Estimated by a model fitted to DFT

Crystal, Functional, Remark, Work per unit area to separate the interface into two free surfaces [J/m^2]
BeF2(01-11) [P3_121] on Li2Te(110) [Fm-3m], ML-predicted r²SCAN+rVV10, -, 0.97
Ag2F(01-11) [P-3m1] on CoPt(001) [P4/mmm], ML-predicted r²SCAN+rVV10, -, 1.97
Hf(10-10) [P6_3/mmc] on Ag2SO4(111) [Fddd], ML-predicted r²SCAN+rVV10, this method failed a lab check: work of separation, 3.14
RhTe(10-10) [P6_3/mmc] on Bi2OS2(001) [P4/nmm], ML-predicted r²SCAN+rVV10, this method failed a lab check: work of separation, 0.33